Machine-learning estimates, not calculations

Task: estimate the surrogate DFT-HSE06 result for the Ga_N–Ge_B center in h-boron nitride (space group P63/mmc).
Answer: binding energy (positive if they attract) (Ga_N(0) + Ge_B(0) → Ga_N–Ge_B(0)) 2.7 eV

Q: What does surrogate DFT-HSE06 give for the As_Si–Mn_i center in silicon (remark: shallow levels aren't counted)?
A: The transition level above valence band (+1/0) is 0.86 eV.

Task: estimate the estimated DFT-HSE06 result for Mg on Hf's site next to interstitial Li in HfO2 (space group Pca21).
Answer: binding energy (positive if they attract) (between neutral defects) 5.15 eV

Q: What does surrogate DFT-r2SCAN give for Pt interstitial migration in zinc oxide (triply positive)?
A: The migration barrier is 1.13 eV.

Q: What does surrogate DFT-HSE06 give for the Hf_Si–Se_N center in β-silicon nitride (remark: shallow levels aren't counted)?
A: The transition level above valence band (+1/0) is 3.59 eV.

Task: estimate the ML-estimated DFT-HSE06 result for Re on Al's site next to interstitial O in α-Al2O3 (space group R-3c) (remark: shallow levels aren't counted).
Answer: transition level above valence band (+1/0) 3.1 eV

Task: estimate the ML-estimated DFT-HSE06 result for N on Ge's site next to interstitial Co in diamond-cubic Ge (space group Fd-3m).
Answer: binding energy (positive if they attract) (between neutral defects) 1.51 eV

Task: estimate the surrogate DFT-HSE06 result for the Be_Zr–Mn_Zr center in monoclinic zirconium dioxide.
Answer: binding energy (positive if they attract) (Be_Zr(+1) + Mn_Zr(+1) → Be_Zr–Mn_Zr(+2)) 0.56 eV